Machine-learning estimates, not calculations

Formula	Case	Method	Remark	Result
4H-SiC	O on the C sublattice next to the N-on-Si substitution	estimated HSE06	shallow levels aren't counted	ε(0/-1) measured down from the conduction band edge 0.22 eV
HfO2	0 state of interstitial Fe atoms, polar orthorhombic	surrogate HSE06	-	migration barrier 1.6 eV